Estimates from a network trained on simulations for possibly hypothetical materials:

Formula; Symmetry; Functional; ρλ product along the least favorable axis [×10⁻¹⁶ Ω m²]
Eu2Ru2Ge2N; C2/m; ML-DFT-r2SCAN; 38.7
Zr14ZnCo4NiIr; I-4; ML-DFT-r2SCAN; 31.9
La6Y3AlIn6Cu2; C2/m; ML-DFT-r2SCAN; 66
Sr3Au4Sn7; C2/m; ML-DFT-r2SCAN; 33.8
CuMo2Sb; P4/mmm; ML-DFT-r2SCAN; 17.5
BaLaCo4Si2C2; P4/mmm; ML-DFT-r2SCAN; 54
CsTi8Zn6AgW2; P4/mmm; ML-DFT-r2SCAN; 115
DyPdAu2; R-3m; ML-DFT-r2SCAN; 18.8
La2Sc4As3O2; I4/mmm; ML-DFT-r2SCAN; 81
Nb4NiPt2Ag; R-3m; ML-DFT-r2SCAN; 14.2
La5IrAg2; C2/c; ML-DFT-r2SCAN; 37.5
CaErSe2; P4/mmm; ML-DFT-r2SCAN; 20.5
CrMnNi2C; P4/mmm; ML-DFT-r2SCAN; 25.7
CaPtSb2; Cmcm; ML-DFT-r2SCAN; 41.8
La4Ni2Ga5; P2/m; ML-DFT-r2SCAN; 25.7
Pd8BiSe2; P-1; ML-DFT-r2SCAN; 27.2